Machine-learning estimates, not calculations

cubic PdSb₂(110)/trigonal SnS₂(0001) by ML-predicted r2SCAN+rVV10 (remark: this method failed a lab check: work of separation) → interfacial work of separation 0.5 J/m^2
cubic NiSi₂(110)/orthorhombic La₃TaO₇(001) by ML-predicted r2SCAN+rVV10 (remark: this method failed a lab check: work of separation) → interfacial work of separation 1.3 J/m^2
cubic Cu(100)/tetragonal W₅Si₃(110) by ML-predicted r2SCAN+rVV10 → interfacial work of separation 3.8 J/m^2
Al(001) deposited on PbF₂(110) by ML-predicted r2SCAN+rVV10 (remark: this method failed a lab check: a work of adhesion's change between two substrates) → interfacial work of separation 0.8 J/m^2
cubic LuIr₂(111)/hexagonal Pt₂Si₃(0001) by ML-predicted r2SCAN+rVV10 → interfacial work of separation 3.9 J/m^2
cubic ZrN(100)/tetragonal Ga₂AsP(100) [zincblende (110)] by ML-predicted r2SCAN+rVV10 (remark: this method failed a lab check: work of separation) → interfacial work of separation 1.2 J/m^2
cubic BaSnO₃(100)/cubic ScNiSb(110) by ML-predicted r2SCAN+rVV10 → interfacial work of separation 2.5 J/m^2
monoclinic NbTe₂(20-1)/rhombohedral Sb₂Te₂Se(0001) by ML-predicted r2SCAN+rVV10 (remark: this method failed a lab check: work of separation) → interfacial work of separation 0.3 J/m^2
P21212 Pd7Se4(010) on Pm-3n Nb3Te(100) by ML-predicted r2SCAN+rVV10 → interfacial work of separation 3.9 J/m^2
cubic Mo(110)/orthorhombic NiGe(001) by ML-predicted r2SCAN+rVV10 → interfacial work of separation 3.7 J/m^2
P42/mnm MoO2(101) on Cmc21 WP2(010) by ML-predicted r2SCAN+rVV10 → interfacial work of separation 1.7 J/m^2
I4/mcm Fe2B(001) on Pbam Ru5Si3(010) by ML-predicted r2SCAN+rVV10 → interfacial work of separation 4.3 J/m^2